Surrogate-model predictions for possibly hypothetical materials (not first-principles results):

β-La0.5In0.5GaO3/β-Al0.75In0.5Ga0.75O3 heterostructure on a (010) β-Al1.5In0.25Ga0.25O3 substrate / an ML model of a dielectric-dependent hybrid + spin-orbit coupling (remark: this method failed a lab check) / electron barrier from the first layer into the second: -0.03 eV
SrHf0.5Ti0.5O3/PbTiO3 heterostructure on a (001) LaAl0.25Sc0.75O3 substrate / an ML model of a dielectric-dependent hybrid + spin-orbit coupling (remark: this method failed a lab check) / electron barrier from the first layer into the second: -1.02 eV
β-Al0.5In0.5GaO3/β-Al0.25In0.25Ga1.5O3 heterostructure on a (010) β-Al0.75Ga1.25O3 substrate / an ML model of a dielectric-dependent hybrid + spin-orbit coupling (remark: this method failed a lab check) / electron barrier from the first layer into the second: 0.14 eV
NaTa0.25Sb0.75O3/Sr0.5Ca0.5Sn0.75Ge0.25O3 heterostructure on a (001) SrTiO3 substrate / an ML model of a dielectric-dependent hybrid + spin-orbit coupling (remark: this method failed a lab check) / electron barrier from the first layer into the second: 0.39 eV
BaSn0.5Ge0.5O3/Ba0.5Ca0.5Zr0.25Hf0.75O3 heterostructure on a (001) SrSnO3 substrate / an ML model of a dielectric-dependent hybrid + spin-orbit coupling (remark: this method failed a lab check) / electron barrier from the first layer into the second: 3.64 eV
β-AlGaO3/β-Al0.5In0.5GaO3 on β-Al1.5Ga0.5O3(010) / an ML model of a dielectric-dependent hybrid + spin-orbit coupling (remark: this method failed a lab check) / electron barrier from the first layer into the second: -1.40 eV
SrHf0.25Ti0.75O3/KTaO3 on PbSnO3(001) / an ML model of a dielectric-dependent hybrid + spin-orbit coupling (remark: this method failed a lab check) / electron barrier from the first layer into the second: -0.06 eV
β-(Al0.375Ga0.625)2O3/β-AlGaO3 heterostructure on a (001) β-Al1.25Ga0.75O3 substrate / an ML model of a dielectric-dependent hybrid + spin-orbit coupling (remark: this method failed a lab check) / electron barrier from the first layer into the second: 0.31 eV